Neural-network predictions for possibly hypothetical materials:

ML-HSE06 with spin–orbit coupling predicts that Hg0.6875Zn0.1875Mg0.125S0.0625Te0.9375/Hg0.0625Mg0.9375Te on CdTe(001) (remark: this method failed a lab check) has a conduction band offset (second layer relative to the first layer) of 1.51 eV.
ML-HSE06 with spin–orbit coupling gives a Zn₀.₇₅Mg₀.₂₅Se/ZnSe₀.₈₁₂₅Te₀.₁₈₇₅ heterostructure, coherently strained to (110)-oriented ZnS₀.₃₇₅Te₀.₆₂₅ (remark: this method failed a lab check) a conduction band offset (second layer relative to the first layer) of 0.00 eV.